Crystal & Space group & Case & Theory & Result \\
\hline
MgRuO4 & I41/a & at 300 K & ML-r²SCAN & 100 × κC/(κP + κC) 19.7 \\
Ca5AgPb4 & P4/mmm & - & ML-r²SCAN & absorptive part of the interband relative permittivity at 1 eV 23.2 \\